# Machine-learning estimates for materials that may not exist (not simulated directly)

Crystal  Symmetry  Theory  Formation energy [eV atom⁻¹]
HfTh$_{2}$Bi$_{4}$P$_{2}$S$_{6}$O$_{12}$  P312  ML-HSE06+D3  -2.0
Cs₂KAlCl₆  Fm3̄m, cubic  ML-r²SCAN+rVV10  -2.2
CoRbSCl  Pmma  ML-r²SCAN+rVV10  -1.3
Cs4UO5  I4  ML-r²SCAN+rVV10  -2.4
RbC$_{2}$N$_{2}$Br$_{3}$  Pmmn  ML-r²SCAN+rVV10  -0.2
Sm$_{3}$AsO$_{3}$  C2/m  ML-r²SCAN+rVV10  -3.2
NaIn$_{2}$GaF$_{6}$  Fm-3m  ML-r2SCAN meta-GGA  -2.5
YTaRu$_{4}$Sn$_{2}$  F-43m  ML-r2SCAN meta-GGA  -0.4
HfRu$_{2}$Se$_{6}$  Pnnm  ML-r²SCAN+rVV10  -0.8
MgHfMn2  I4/mmm  ML-r2SCAN meta-GGA  0.0
La$_{3}$Ni$_{3}$Pd$_{8}$  C2/m  ML-r2SCAN meta-GGA  -0.6
PbBiHfO4Cl  P21/c  ML-r²SCAN+rVV10  -2.3
Mg$_{6}$Mn$_{3}$Ga$_{11}$Ni$_{14}$  Cmcm  ML-r2SCAN meta-GGA  -0.3
Ca$_{3}$Hf  Fm-3m  ML-r2SCAN meta-GGA  0.2
Zr$_{6}$MnZnFe$_{7}$Ni$_{5}$  Immm  ML-r2SCAN meta-GGA  -0.2
NaAg$_{2}$F$_{3}$  Pmmn  ML-r²SCAN+rVV10  -1.7